According to ML-r²SCAN+rVV10, bilayer KF(P2O)2 (remark: this method failed a lab check) has a work of separation of 0.212 J/m².
At the ML-r²SCAN+D3 level, amorphous germanium-selenium-sulfur (16 at.% Ge, 11 at.% Se and 73 at.% S) (remark: a learned potential made the glass) shows a formation energy of -0.08 eV/atom.